Neural-network predictions for possibly hypothetical materials:

## CsO8P2Pa (P-3)
ML-HSE06 results
predicted Eg: 4.55 eV

## Li8MgSb4Sr (Aea2)
ML-HSE06 results
predicted Eg: 1.26 eV

## AlC6Zn (R-3m)
ML-HSE06 results
predicted Eg: 0.00 eV

## BaBi2CaRh2 (P4/mmm)
ML-HSE06 results
predicted Eg: 0.00 eV

## MnRhVS4 (P1)
ML-HSE06 results
predicted Eg: 0.85 eV

## BeF4O10STe4 (Pm)
ML-HSE06+D3 results
predicted Eg: 5.10 eV

## Ce3K3NpS8 (R-3m)
ML-GW (G₀W₀@HSE06) results
predicted Eg: 2.58 eV

## OSiY2 (C2/c)
ML-HSE06 results
predicted Eg: 0.00 eV

## CdS15O24 (P2/c)
ML-HSE06 results
predicted Eg: 3.25 eV

## Cd3K8MgSn4Te16 (Pna2_1)
ML-HSE06 results
predicted Eg: 1.76 eV

## LiScP8S8 (P212121)
ML-HSE06 results
predicted Eg: 2.96 eV

## FFe3H4O6 (P2_1)
ML-HSE06+D3 results
predicted Eg: 3.40 eV